Estimated by a model fitted to DFT

According to surrogate r2SCAN+rVV10, Cmcm CrB(010) on R-3m KErTe2(0001) (remark: this method failed a lab check: work of separation) has a work of separation W$_{sep}$ of 0.48 J m⁻².
At the surrogate r2SCAN+rVV10 level, CaZn$_2$P$_2$ (0001) on MgBe$_2$N$_2$ (0001) shows a work of separation W$_{sep}$ of 0.57 J m⁻².
According to surrogate r2SCAN+rVV10, P42/nmc ZrO2(101) on C2/m AlNbO4(001) has a work of separation W$_{sep}$ of 1.99 J m⁻².
According to surrogate r2SCAN+rVV10, HfRu (110) on Zr$_5$Ge$_3$ (10-10) has a work of separation W$_{sep}$ of 4.09 J m⁻².
At the surrogate r2SCAN+rVV10 level, Zr (0001) on Ag$_2$SO$_4$ (001) (remark: this method failed a lab check: work of separation) shows a work of separation W$_{sep}$ of 3.41 J m⁻².
At the surrogate r2SCAN+rVV10 level, LaPd$_3$ (110) on fcc Co (111) shows a work of separation W$_{sep}$ of 3.01 J m⁻².
At the surrogate r2SCAN+rVV10 level, Nb$_2$AlC (0001) on Mo (110) shows a work of separation W$_{sep}$ of 5.3 J m⁻².
At the surrogate r2SCAN+rVV10 level, Sb (0001) bonded to CaWO$_4$ (001) (remark: this method failed a lab check: a work of adhesion's change between two substrates) shows a work of separation W$_{sep}$ of 0.27 J m⁻².